crystal  space group  case  theory  remark  result
melt-quenched amorphous Mg₀.₄₇Si₀.₄₄P₀.₀₉O₁.₅₇₅  -  -  ML-r2SCAN meta-GGA  a learned potential made the glass  εs 6.60
AlInTeSe(101̄1) surface  R3m, No. 160  from the bulk band edges  ML-r2SCAN+rVV10  -  ionization potential 4.99 eV
melt-quenched amorphous Si₀.₁₇As₀.₂₃Sb₀.₀₉Te₀.₄₁Se₀.₁  -  -  ML-r2SCAN+D3  a learned potential made the glass  formation energy E_f 0.01 eV/atom
GaPt₅Sc₂  I4mm, No. 107  -  ML-r2SCAN meta-GGA  -  predicted VBM–CBM gap 0.00 eV